Estimates, from a fitted model

ML-estimated Debye temperature θ_D [kelvins]:
YMnGe3 | 303
Ce2MnIn8 | 201
PrAu4As12 | 239
Fe2V3C | 517
YAsPt | 264
Y12InGa6 | 263
SrGa0.37Al0.63Ge | 282
CdGa4As4S | 299
MgNa4P2 | 335
InP0.12Sb0.88 | 211
DySi2Pd2 | 328
GdAgSn | 254
LaScS2O | 348
PtOs2 | 405
Si0.75Ge0.25O2 | 510
P3AgSn2 (space group F-43m) | 267
GdTiSc | 256
ScFePO | 471
Sr2Fe2CuAs2O2 (space group I4/mmm) | 269
Ga2Si4O | 450
YCoSn3 | 261
ZnTeAu | 183
AgCu2O2 | 230
HoOs2 | 270